Rough figures, taken from calculations and perturbed at random

[approximate hybrid DFT (HSE06)] HfO2 (Pca21), N on O's site next to Ta on Hf's site (remark: some electrons of N_O–Ta_Hf(-6) may be the host's own; N_O–Ta_Hf(-6) may not be converged; some electrons of N_O–Ta_Hf(-8) may be the host's own; N_O–Ta_Hf(-8) may not be converged): transition level below conduction band (-6/-8) = -0.15 eV